| compound | symmetry | system | theory | remark | result |
|---|---|---|---|---|---|
| Sr6HoRh(BO3)6 | R-3 | at 300 K | ML-DFT (r2SCAN) | - | isotopically pure lattice thermal conductivity 2.04 W/(m K) |
| amorphous Zr20.9Mg11.1Ba7.5O60.5 | - | - | ML-r²SCAN+rVV10 | a learned potential made the glass | Young's modulus 100 GPa |
| Al8FeCo3S16 | I4/m | neutral Al vacancy, Al-rich | ML-r²SCAN+rVV10 | - | defect formation energy 3.25 eV |
| In0.125Al0.375Ga0.5N/In0.125Ga0.875N on GaN(0001) | - | - | ML-HSE06+SOC | this method failed a lab check | electron barrier from the first layer into the second -0.40 eV |